Machine-learning estimates, not calculations

Compound	Space group	Case	Method	Remark	Result
AlN	-	sulfur substitutional on nitrogen complexed with an indium substitutional on aluminum (S<sub>N</sub>–In<sub>Al</sub>)	estimated HSE06	shallow levels aren't counted	transition level above valence band (+1/0) 5.02 eV
tetragonal TiSrO<sub>3</sub>	-	interstitial fluorine atom complexed with a fluorine substitutional on oxygen (F<sub>i</sub>–F<sub>O</sub>)	ML-predicted HSE06	-	binding energy (positive if they attract) (F_O(+1) + F_i(0) → F_O–F_i(+1)) 0.07 eV
wurtzite GaN	P63mc	Ta on Ga's site next to Y on Ga's site	surrogate HSE06	-	binding energy (positive if they attract) (Fermi level at the conduction band's bottom) 0.26 eV
monoclinic HfO<sub>2</sub>	-	interstitial manganese atom complexed with a boron substitutional on hafnium (Mn<sub>i</sub>–B<sub>Hf</sub>)	ML-estimated HSE06	-	binding energy (positive if they attract) (B_Hf(-1) + Mn_i(-1) → B_Hf–Mn_i(-2)) 1.51 eV
ordered Hf<sub>0.5</sub>Zr<sub>0.5</sub>O<sub>2</sub>	Pc, no. 7	iodine substitutional on oxygen complexed with a cadmium substitutional on zirconium (I<sub>O</sub>–Cd<sub>Zr</sub>), an ordered alloy	surrogate HSE06	shallow levels aren't counted	transition level below conduction band (+6/+5) 5.51 eV
hexagonal La2O3	P-3m1	Si on La's site next to interstitial Ni	ML-HSE06	-	binding energy (positive if they attract) (Si_La(+1) + Ni_i(+2) → Si_La–Ni_i(+3)) 0.67 eV
Y2O3	Ia-3	P migration by the interstitial mechanism, bixbyite, charge +3	ML-r²SCAN	-	migration barrier 1.93 eV
low quartz (SiO<sub>2</sub>)	-	hafnium substitutional on silicon complexed with an arsenic substitutional on silicon (Hf<sub>Si</sub>–As<sub>Si</sub>)	ML-estimated HSE06	-	binding energy (positive if they attract) (between neutral defects) 0.35 eV
alpha-Al2O3	R-3c	Ge on Al's site next to interstitial K	surrogate HSE06	-	binding energy (positive if they attract) (Fermi level at mid-gap) -0.32 eV
zinc-blende Si<sub>0.5</sub>Ge<sub>0.5</sub>	F-43m, no. 216	interstitial sodium atom complexed with a germanium-site vacancy (Na<sub>i</sub>–V<sub>Ge</sub>), an ordered alloy	ML-estimated HSE06	-	binding energy (positive if they attract) (v_Ge(0) + Na_i(+1) → v_Ge–Na_i(+1)) 0.62 eV
cubic CaF<sub>2</sub>	-	hafnium substitutional on calcium complexed with a hafnium substitutional on calcium (Hf<sub>Ca</sub>–Hf<sub>Ca</sub>)	surrogate HSE06	-	binding energy (positive if they attract) (Fermi level at the conduction band's bottom) -0.2 eV
monoclinic ZrO2	P21/c	Al on Zr's site next to Si on Zr's site	ML-estimated HSE06	-	binding energy (positive if they attract) (Fermi level at the conduction band's bottom) 0.14 eV
ZnGaInO<sub>4</sub>	P2/m, no. 10	titanium substitutional on gallium complexed with an arsenic substitutional on zinc (Ti<sub>Ga</sub>–As<sub>Zn</sub>), an ordered alloy	ML-predicted HSE06	shallow levels aren't counted	transition level above valence band (+4/+2) 1.46 eV
C	Fd-3m	S migration by the vacancy mechanism, diamond-cubic, on C's site, paired with a vacancy of C, charge -1	surrogate r²SCAN	-	migration barrier 7.5 eV
Ge	-	interstitial nitrogen atom complexed with an interstitial hydrogen atom (N<sub>i</sub>–H<sub>i</sub>)	surrogate HSE06	-	binding energy (positive if they attract) (Fermi level at the valence band's top) 1.43 eV
h-BN	P63/mmc	Nb on B's site next to a vacancy of N	ML-HSE06	shallow levels aren't counted	transition level above valence band (+1/0) 2.72 eV
beta-Ga<sub>2</sub>O<sub>3</sub>	C2/m, no. 12	gallium self-interstitial complexed with a cadmium substitutional on gallium (Ga<sub>i</sub>–Cd<sub>Ga</sub>)	estimated HSE06	-	binding energy (positive if they attract) (Cd_Ga(-1) + Ga_i(+1) → Cd_Ga–Ga_i(0)) 0.76 eV
GaP	F-43m	Na migration by the interstitial mechanism, zinc-blende, charge +1	surrogate HSE06	-	migration barrier 1.06 eV
zircon-type HfSiO<sub>4</sub>	-	interstitial carbon atom complexed with a tungsten substitutional on silicon (C<sub>i</sub>–W<sub>Si</sub>)	ML-HSE06	-	binding energy (positive if they attract) (W_Si(0) + C_i(0) → W_Si–C_i(0)) 2.15 eV
MgO	-	Pt<sub>i</sub> diffusion, q = +2	ML-predicted r²SCAN	-	migration barrier 1.03 eV
ZrSiO4	I41/amd	Be on Zr's site next to Mo on Si's site	ML-predicted HSE06	shallow levels aren't counted	transition level above valence band (+2/+1) 0.53 eV
tungstenite (WS<sub>2</sub>)	P6<sub>3</sub>/mmc, no. 194	carbon substitutional on tungsten complexed with a beryllium substitutional on tungsten (C<sub>W</sub>–Be<sub>W</sub>)	ML-estimated HSE06	shallow levels aren't counted	transition level above valence band (-1/-2) 0.58 eV
beta-Si<sub>3</sub>N<sub>4</sub>	P6<sub>3</sub>/m, no. 176	interstitial sodium atom complexed with a zirconium substitutional on silicon (Na<sub>i</sub>–Zr<sub>Si</sub>)	ML-predicted HSE06	-	binding energy (positive if they attract) (Zr_Si(-2) + Na_i(-1) → Zr_Si–Na_i(-3)) 0.31 eV
4H-SiC	P63mc	interstitial Cl next to interstitial Na	surrogate HSE06	-	binding energy (positive if they attract) (Cl_i(-1) + Na_i(+1) → Cl_i–Na_i(0)) 0.89 eV
ZnTe	-	zinc-site vacancy complexed with a germanium substitutional on zinc (V<sub>Zn</sub>–Ge<sub>Zn</sub>)	estimated HSE06	-	binding energy (positive if they attract) (between neutral defects) 2.28 eV
2H-WSe<sub>2</sub>	P6<sub>3</sub>/mmc, no. 194	interstitial carbon atom complexed with a zinc substitutional on tungsten (C<sub>i</sub>–Zn<sub>W</sub>)	surrogate HSE06	-	binding energy (positive if they attract) (between neutral defects) 3.29 eV
InP	-	interstitial oxygen atom complexed with an interstitial fluorine atom (O<sub>i</sub>–F<sub>i</sub>)	estimated HSE06	-	binding energy (positive if they attract) (between neutral defects) 0.44 eV
bixbyite In2O3	Ia-3	Be on In's site next to C on In's site	ML-estimated HSE06	-	binding energy (positive if they attract) (Be_In(+1) + C_In(+2) → Be_In–C_In(+3)) 0.83 eV
rhombohedral perovskite AlLaO<sub>3</sub>	-	interstitial cobalt atom complexed with a magnesium substitutional on lanthanum (Co<sub>i</sub>–Mg<sub>La</sub>)	ML-predicted HSE06	shallow levels aren't counted	transition level below conduction band (-1/-2) 0.12 eV
Si	-	interstitial sodium atom complexed with substitutional phosphorus (Na<sub>i</sub>–P<sub>Si</sub>)	ML-estimated HSE06	-	binding energy (positive if they attract) (between neutral defects) 0.07 eV
GaSb	F-43m	C migration by the interstitial mechanism, zinc-blende, charge +2	surrogate r²SCAN	-	migration barrier 0.73 eV
alpha-quartz GeO2	P3121	Sb on Ge's site next to W on Ge's site	ML-predicted HSE06	shallow levels aren't counted	transition level below conduction band (+2/+1) 2.77 eV